Surrogate-model predictions

At the surrogate r²SCAN+rVV10 level, tetragonal CuAu(101) grown on cubic NdHg(110) shows a work of separation of 2.3 J/m².
At the surrogate r²SCAN+rVV10 level, tetragonal Co2B(110) grown on trigonal TiSe2(0001) shows a work of separation of 1.8 J/m².
According to surrogate r²SCAN+rVV10, P63/mmc Ti(10-10) on R-3m RbHoS2(10-14) (remark: this method failed a lab check: work of separation) has a work of separation of 1.7 J/m².
At the surrogate r²SCAN+rVV10 level, Fm-3m ThGe(100) on P63/mcm Y5Ge3(10-10) shows a work of separation of 1.9 J/m².
At the surrogate r²SCAN+rVV10 level, orthorhombic ScSi(111) grown on cubic ThP(100) shows a work of separation of 1.6 J/m².
At the surrogate r²SCAN+rVV10 level, tetragonal BaTiO3(110) grown on hexagonal LaSeF(0001) shows a work of separation of 1.1 J/m².
At the surrogate r²SCAN+rVV10 level, cubic ThTe(111) grown on rhombohedral YOF(0001) (remark: this method failed a lab check: work of separation) shows a work of separation of 0.8 J/m².
At the surrogate r²SCAN+rVV10 level, Fm-3m InTe(100) on P63/mmc MoTe2(0001) (remark: this method failed a lab check: work of separation) shows a work of separation of 0.3 J/m².
According to surrogate r²SCAN+rVV10, orthorhombic Fe3Al2Si4(001) grown on hexagonal Mg(10-10) has a work of separation of 2.1 J/m².
According to surrogate r²SCAN+rVV10, Fd-3m LaNi2(100) on R-3m PtCoO2(0001) has a work of separation of 4.9 J/m².
According to surrogate r²SCAN+rVV10, P63/mmc Er(0001) on P63/mmc MnTe(0001) (remark: this method failed a lab check: work of separation) has a work of separation of 1.8 J/m².
At the surrogate r²SCAN+rVV10 level, hexagonal YGa2(11-20) grown on cubic PbS(110) (remark: this method failed a lab check: work of separation) shows a work of separation of 1.2 J/m².
According to surrogate r²SCAN+rVV10, Fm-3m LaMg3(110) on P-3m1 CaCd2P2(0001) (remark: this method failed a lab check: work of separation) has a work of separation of 1.3 J/m².
At the surrogate r²SCAN+rVV10 level, the Zr(0001)–Mo-ended A15-type Mo3Si(110) interface (remark: this method has passed no lab check, and failed one on pairs that react) shows a work of separation of 4.4 J/m².
At the surrogate r²SCAN+rVV10 level, hexagonal Ni3N(10-11) grown on orthorhombic CaAg(111) shows a work of separation of 2.8 J/m².
At the surrogate r²SCAN+rVV10 level, hexagonal AlB2(0001) grown on orthorhombic CoB(001) shows a work of separation of 4.5 J/m².